Output of a DFT surrogate for materials that may not exist (not first-principles results):

When monoclinic BaZnGa₂O₅ in C2 is calculated with ML-HSE06, the high-frequency relative permittivity is 3.28.
We ran ML-r2SCAN on tetragonal PuMg₅O₃ in I4̄2m and found that its K0 is 74 GPa.
When K15Ba2Sn20Au3 in P-31m is calculated with ML-r2SCAN, the K0 is 18.4 GPa.
We ran ML-r2SCAN on tetragonal Li₂SmScFe₂H₁₂ in I4̄2d (remark: 4f levels left out) and found that its estimated bandgap is 2.12 eV.
When Li incorporated on the Mg sublattice in trigonal Mg₂TeSe in P3m1 is calculated with ML-DD-RSH-CAM (remark: further charges may be stable), the charge-state transition level (0/1-) referenced to the VBM is 0.69 eV.
When a film of Pt₂Te₃ on 4H-SiC(0001̄) is calculated with ML-r2SCAN with HSE06 band edges (remark: this method failed a lab check), the barrier height ΦBn is 1.51 eV.
When the (102) surface of In4TeS5 in Pmmn is calculated with ML-r2SCAN+rVV10, the ionization potential (IP) is 6.12 eV.
We ran ML-r2SCAN+rVV10 on tetragonal Cs₂SrCaBi₂ (001) in P4̄m2 and found that its surface energy is 0.23 J/m2.
We ran ML-r2SCAN on monoclinic Rh₂Cu₂Bi in C2/c and found that its Drude plasma energy ħΩ_p is 3.18 eV.
We ran ML-r2SCAN on an IrNb gate on HfO₂ (remark: a learned potential made the glass; this method failed a lab check) and found that its effective work function is 3.97 eV.
When triclinic SrCaErSbO₆ in P1̄ is calculated with ML-r2SCAN+rVV10, the electron effective mass is 0.52 m0.
When rhombohedral Er₃CuSn₃Ge₄S₁₃ in R3m is calculated with ML-r2SCAN and r2SCAN+rVV10, the static dielectric constant ε0 is 24.1.